Estimated by a model fitted to DFT

We ran estimated r2SCAN+rVV10 on PdCu₃(100)/LaPb₃(100) and found that its work of separation per unit area is 2.43 J/m2.

When P63/mmc Cd(0001) on R-3m BaTiF6(11-20) is calculated with estimated r2SCAN+rVV10 (remark: this method failed a lab check: work of separation), the work of separation per unit area is 0.3 J/m2.

When Ag(100)/SrIn₂O₄(100) is calculated with estimated r2SCAN+rVV10 (remark: this method failed a lab check: work of separation), the work of separation per unit area is 1.51 J/m2.

We ran estimated r2SCAN+rVV10 on Pm-3m TbZn(110) on I4/mmm ZrH2(101) and found that its work of separation per unit area is 2.05 J/m2.

We ran estimated r2SCAN+rVV10 on NbO(100)/SrZn₂As₂(10-11) (remark: this method failed a lab check: work of separation) and found that its work of separation per unit area is 1.25 J/m2.

When Ba₂NF(10-14)/tetragonal BaTiO₃(100) is calculated with estimated r2SCAN+rVV10, the work of separation per unit area is 3.12 J/m2.

When Ti₂Se(100)/LiAlGe(110) is calculated with estimated r2SCAN+rVV10 (remark: this method failed a lab check: work of separation), the work of separation per unit area is 1.83 J/m2.

When AgInS₂(110)/SrMg₂Sb₂(0001) is calculated with estimated r2SCAN+rVV10, the work of separation per unit area is 0.9 J/m2.

We ran estimated r2SCAN+rVV10 on PtCoO₂(0001)/CeO₂(111) (remark: this method failed a lab check: work of separation) and found that its work of separation per unit area is 2.79 J/m2.

We ran estimated r2SCAN+rVV10 on P21212 Pd7Se4(010) on P-3m1 Pr2O2Se(0001) (remark: this method failed a lab check: work of separation) and found that its work of separation per unit area is 1.11 J/m2.

When Pm-3m HfRu(111) on Cmcm YGe3(001) is calculated with estimated r2SCAN+rVV10, the work of separation per unit area is 3.61 J/m2.

We ran estimated r2SCAN+rVV10 on CoSi(100)/KHgF₃(100) (remark: this method failed a lab check: work of separation) and found that its work of separation per unit area is 2.49 J/m2.

We ran estimated r2SCAN+rVV10 on TaAs(103)/Ti₆Ge₅(010) and found that its work of separation per unit area is 2.54 J/m2.

We ran estimated r2SCAN+rVV10 on W₂B(101)/CoPt(001) and found that its work of separation per unit area is 5.43 J/m2.

We ran estimated r2SCAN+rVV10 on SrGa₄(112)/Ni₃P(100) and found that its work of separation per unit area is 2.49 J/m2.

When Au(001) on an YSi(111) substrate is calculated with estimated r2SCAN+rVV10 (remark: this method has passed no lab check, and failed one on pairs that react), the interface separation energy is 2.5 J/m2.